Neural-network predictions for possibly hypothetical materials (not calculations)

## monolayer BiOBr contacted by Y(0001)
ML-r2SCAN+rVV10 results
unrelaxed work of separation W_sep: 1.71 J m-2

## monolayer BiOCl contacted by Cd(10-10)
ML-r2SCAN+rVV10 results
unrelaxed work of separation W_sep: 0.27 J m-2